Machine-learning estimates, not calculations

surrogate r2SCAN+rVV10 run on cubic LaPb3 (100)/monoclinic Ba3As14 (010) junction (remark: this method failed a lab check: work of separation) finished: work of separation per unit area = 0.84 J/m^2
surrogate r2SCAN+rVV10 run on tetragonal Co2B (101)/monoclinic HfTe3 (001) junction finished: work of separation per unit area = 1.41 J/m^2